Mg(10-11)/hexagonal Si3N4(0001); ML-r2SCAN+rVV10 (remark: this method failed a lab check); work of separation: 2.7 J/m²
MoP(0001)/Tl2PtCl6(111); ML-r2SCAN+rVV10 (remark: this method failed a lab check); work of separation: 2.0 J/m²
cubic ZnS(110)/SrSnO3(010); ML-r2SCAN+rVV10 (remark: this method failed a lab check); work of separation: 1.0 J/m²
TaO2(100)/K2MgH4(001); ML-r2SCAN+rVV10 (remark: this method failed a lab check); work of separation: 0.3 J/m²
Fm-3m ZrB12(110) on Fm-3m MgO(100); ML-r2SCAN+rVV10 (remark: this method failed a lab check); work of separation: 1.3 J/m²
body-centered cubic W(100)/ZnGa2Te4(100); ML-r2SCAN+rVV10 (remark: this method failed a lab check); work of separation: 2.5 J/m²
R-3m LiCoO2(0001) on P21/c CaTiSiO5(100); ML-r2SCAN+rVV10 (remark: this method failed a lab check); work of separation: 0.9 J/m²
I4/mmm Sr3Ti2O7(001) on C2/m Pt3Si(11-1), fit 2; ML-r2SCAN+rVV10 (remark: this method failed a lab check); work of separation: 1.4 J/m²
Ag2BaSnSe4(001)/Ta2Se(001); ML-r2SCAN+rVV10 (remark: this method failed a lab check); work of separation: 0.4 J/m²
trigonal Si3N4(10-10)/CaTiO3(001); ML-r2SCAN+rVV10 (remark: this method failed a lab check); work of separation: 3.0 J/m²
P212121 KAs(001) on Fm-3m MgO(100); ML-r2SCAN+rVV10 (remark: this method failed a lab check); work of separation: 0.3 J/m²
Pm-3n V3Sb(100) on Pmc21 AlGaN2(010) [wurtzite (10-10)], fit 4; ML-r2SCAN+rVV10 (remark: this method failed a lab check); work of separation: 3.0 J/m²
P63/mcm Zr5Al3C(10-11) on Pmn21 Ag3PS4(010); ML-r2SCAN+rVV10 (remark: this method failed a lab check); work of separation: 2.6 J/m²
ZnSb2O6(100)/Sc5Si3(0001); ML-r2SCAN+rVV10 (remark: this method failed a lab check); work of separation: 4.8 J/m²
NiAl(110)/Mg2GeO4(110); ML-r2SCAN+rVV10 (remark: this method failed a lab check); work of separation: 1.9 J/m²
Ba2PbO4(001)/Bi12SiO20(100); ML-r2SCAN+rVV10 (remark: this method failed a lab check); work of separation: 1.0 J/m²